ML estimates for known or invented materials.

[ML-r2SCAN+U] CrCoO3 (Pnma): shear modulus = 137 GPa